Estimates for ideal, clean interfaces

{"compound": "HoRh(100) (Pm-3m) on a NaMgAs(101) (P4/nmm) substrate", "method": "ML-r²SCAN+rVV10", "remark": "this method failed a lab check: work of separation", "work of separation (WoS) [J m⁻²]": 1.68}
{"compound": "Bi(0001) on Si3N4(0001) (β-silicon nitride structure)", "method": "ML-r²SCAN+rVV10", "remark": "this method failed its lab check", "interfacial cleavage energy [J m⁻²]": 0.49}